{"formula": "EuMgSbF", "sg": "P4/nmm", "xc": "ML-PBEsol+U", "ε_inf": 7.58}
{"formula": "BC6N9", "sg": "Cmcm", "xc": "ML-hybrid DFT (HSE06)", "ε_inf": 2.64}
{"formula": "FrNO2", "sg": "P3121", "xc": "ML-DFT (r2SCAN)", "ε_inf": 2.51}
{"formula": "Tl2CN2", "sg": "P-1", "xc": "ML-DFT (r2SCAN)", "ε_inf": 6.38}
{"formula": "Li4GeS4", "sg": "Pnma", "xc": "ML-DFT (r2SCAN)", "ε_inf": 4.10}
{"formula": "BaScGa3O7", "sg": "C2/c", "xc": "ML-hybrid DFT (HSE06)", "ε_inf": 3.30}
{"formula": "AcHgGaTiO6", "sg": "Cmc2_1", "xc": "ML-r2SCANh", "ε_inf": 4.86}
{"formula": "Li7TaO6", "sg": "P1", "xc": "ML-DFT (r2SCAN)", "ε_inf": 3.21}
{"formula": "GaAl5O9", "sg": "P-3", "xc": "ML-DFT (r2SCAN)", "clamped-ion permittivity ε∞ computed with the r2SCAN functional": 3.22}
{"formula": "TlGaYMoO6", "sg": "P-1", "xc": "ML-DFT (r2SCAN)", "clamped-ion permittivity ε∞ computed with the r2SCAN functional": 5.93}
{"formula": "PbNd2Sb2Se8", "sg": "P2_1", "xc": "ML-DFT (r2SCAN)", "ε_inf": 10.8}
{"formula": "Hf3Co2CuInSb2", "sg": "Imm2", "xc": "ML-DFT (r2SCAN)", "clamped-ion permittivity ε∞ computed with the r2SCAN functional": 19.0}
{"formula": "Rb2CdO2", "sg": "P2/c", "xc": "ML-DFT (r2SCAN)", "clamped-ion permittivity ε∞ computed with the r2SCAN functional": 3.38}
{"formula": "BaCaBr2Cl2O12", "sg": "Cc", "xc": "ML-hybrid DFT (HSE06)", "ε_inf": 2.64}
{"formula": "Mg2BeAl6Se12", "sg": "R3", "xc": "ML-r2SCAN and r2SCAN+rVV10", "ε_inf": 5.17}
{"formula": "RbGaCr2O8", "sg": "C2/m", "xc": "ML-r2SCAN+U and HSE06", "ε_inf": 3.17}